Q: What does ML-r2SCAN give for CaAg<sub>3</sub>Zn (#107)?
A: The room-temperature resistivity is 10.5 μΩ·cm.

Q: What does ML-HSE06 give for LuNpO<sub>4</sub> (#141)?
A: The E<sub>form</sub> is -3.49 eV atom⁻¹.

Task: estimate the ML-r²SCAN with HSE06 band edges result for a vacant hydrogen site in FrPH (#1) (remark: further charges may be stable).
Answer: acceptor ionization energy (-/0) 1.68 eV

Q: What does ML-r²SCAN+rVV10 give for F-43m CdTe(110)/Im-3m Ta(110), lattice match 2 (remark: this method failed a lab check)?
A: The work per unit area to separate the interface into two free surfaces is 2.15 J/m².

Task: estimate the ML-r²SCAN+rVV10 result for the (1 2 3) surface plane of TiSn<sub>6</sub>Mo<sub>5</sub> (#71).
Answer: work function φ 4.45 eV

Task: estimate the ML-r²SCAN+rVV10 result for 1L PbI<sub>2</sub> supported on Sn(101).
Answer: unrelaxed work of adhesion 0.22 J/m²

Task: estimate the ML-r2SCAN result for Re<sub>2</sub>P in contact with Ge(110).
Answer: specific interfacial energy 1.38 J/m²

Q: What does ML-r2SCAN give for MgZrTc<sub>4</sub> (#186)?
A: The room-temperature resistivity is 89 μΩ·cm.

Task: estimate the ML-r²SCAN+rVV10 result for Immm V<sub>3</sub>B<sub>4</sub>(112)/P6<sub>3</sub>/mmc SrIn<sub>2</sub>P<sub>2</sub>(0001), lattice match 2 (remark: this method failed a lab check).
Answer: work per unit area to separate the interface into two free surfaces 2.19 J/m²

Q: What does ML-r²SCAN+rVV10 give for a neutral O vacancy in Rb2NaLiO2 (Ibam) (O-rich)?
A: The E<sub>form</sub> is 5.46 eV.

Task: estimate the ML-r2SCAN result for NaTaNb<sub>12</sub>O<sub>33</sub> (#47).
Answer: estimated energy band gap 1.92 eV

Task: estimate the ML-r2SCAN result for the (2 0 -1) surface plane of Ca<sub>3</sub>ScAlGeS<sub>8</sub> (#14).
Answer: ionization potential (IP) 5.75 eV

Task: estimate the ML model of a dielectric-dependent hybrid+SOC result for the La<sub>0.5</sub>Bi<sub>0.5</sub>AlO<sub>3</sub>–NaSbO<sub>3</sub> heterointerface on a (001) LaScO<sub>3</sub> substrate (remark: this method failed a lab check).
Answer: band offset CBM(NaSbO<sub>3</sub>) − CBM(La<sub>0.5</sub>Bi<sub>0.5</sub>AlO<sub>3</sub>) -1.98 eV

Task: estimate the ML-r2SCAN result for Ca<sub>2</sub>MgHg (#225).
Answer: plasma energy ħω_p (r2SCAN) 5.29 eV

Q: What does ML-PBEsol give for Zr6VZn3Bi2 (P4mm)?
A: The E<sub>form</sub> is -0.22 eV atom⁻¹.

Q: What does ML-r2SCAN give for the (120) surface of Zn3CrN4 (Pmn21)?
A: The E<sub>surf</sub> is 1.15 J/m².

Task: estimate the ML-r²SCAN with HSE06 band edges result for substitutional ruthenium on the tantalum site in SrGaTaO<sub>5</sub> (#15) (remark: further charges may be stable).
Answer: (0/+) donor level above the valence band 1.82 eV

Q: What does ML-r²SCAN+rVV10 with HSE06 band edges give for Fm-3m Xe(100)/F-43m ZnS(110)?
A: The band offset VBM(Xe) − VBM(ZnS) is -1.41 eV.

Q: What does ML-r²SCAN+rVV10 give for K<sub>2</sub>SrPbBr<sub>6</sub> (#14)?
A: The E<sub>form</sub> is -1.84 eV atom⁻¹.

Task: estimate the ML-HSE06 result for RbLiSb2N2O10 (C2).
Answer: high-frequency dielectric constant ε<sub>∞</sub> 2.87

Task: estimate the ML-r²SCAN+rVV10 result for Ca-Al-B-Si-O glass (cation ratio Ca:Al:B:Si = 37:36:21:6) (remark: a learned potential made the glass).
Answer: energy of formation -3.14 eV atom⁻¹

Q: What does ML-GW (G0W0@r²SCAN) give for rhodium sesquisulfide (#141)?
A: The estimated energy band gap is 0.69 eV.

Q: What does ML-r2SCAN give for a-SiO<sub>2</sub>/(Sr,Ga)O<sub>x</sub>/a-HfO<sub>2</sub> (Sr:Ga = 50:50 in the interlayer) (remark: a learned potential made the glass; this method failed a lab check; the HfO2 is largely crystalline)?
A: The ΔV<sub>th</sub> is -0.616 V.

Q: What does ML-HSE06 give for KBiO<sub>2</sub> (#166)?
A: The estimated energy band gap is 2.60 eV.

Q: What does ML-r²SCAN with HSE06 band edges give for substitutional iron on the magnesium site in KSr<sub>2</sub>MgZnP<sub>3</sub> (#1) (remark: further charges may be stable)?
A: The (0/+) donor level above the valence band is 0.59 eV.

Q: What does ML-r²SCAN+rVV10 give for antimony-phosphorus-tellurium glass (49 at.% Sb, 45 at.% P and 6 at.% Te) (remark: a learned potential made the glass)?
A: The energy of formation is 0.15 eV atom⁻¹.

Task: estimate the ML-r²SCAN+rVV10 result for Pnma LaBO3(101) on Pbcm TlF(100) (remark: this method failed a lab check).
Answer: work per unit area to separate the interface into two free surfaces 0.49 J/m²

Q: What does ML-r2SCAN give for Zn<sub>3</sub>Hf on top of amorphous Al<sub>2</sub>O<sub>3</sub> (remark: a learned potential made the glass)?
A: The unrelaxed W<sub>sep</sub> is 1.17 J/m².

Q: What does ML-r²SCAN with HSE06 band edges give for substitutional nitrogen on the oxygen site in mercury(II) metavanadate (#60) (defect formation energy minimized over growth conditions) (remark: further charges may be stable)?
A: The defect formation energy at mid-gap is 4.08 eV.

Q: What does ML-r2SCAN give for Ti<sub>3</sub>PtC<sub>2</sub> (#194) (remark: without LO-TO splitting)?
A: The highest phonon wavenumber at q = 0 (without LO–TO splitting) is 653 1/cm.

Q: What does ML-r²SCAN+rVV10 with HSE06 band edges give for a film of Pd(001) on Na<sub>2</sub>O(110) (antifluorite structure)?
A: The n-type Schottky barrier height is 1.36 eV.

Task: estimate the ML-r²SCAN+rVV10 result for Hf-Ga-O glass (cation ratio Hf:Ga = 59:41) (remark: a learned potential made the glass).
Answer: elastic modulus 134 GPa